Estimated by a model fitted to DFT

Q: What does surrogate r2SCAN+rVV10 give for ZrIr₃ (111) with a V₃Sn (110) overlayer?
A: The work per unit area to separate the interface into two free surfaces is 5.34 J m⁻².

Q: What does surrogate r2SCAN+rVV10 give for Zr₂Ni (101) with a cubic tantalum nitride (100) overlayer?
A: The work per unit area to separate the interface into two free surfaces is 3.4 J m⁻².

Q: What does surrogate r2SCAN+rVV10 give for zinc (0001) with a trichromium silicide (100) overlayer?
A: The work per unit area to separate the interface into two free surfaces is 2.92 J m⁻².

Task: estimate the surrogate r2SCAN+rVV10 result for nickel monoaluminide (110)/yttrium fluoride (111) (remark: this method failed a lab check: a work of adhesion's change between two substrates).
Answer: reversible work per unit area to separate the interface into two free surfaces 0.66 J m⁻²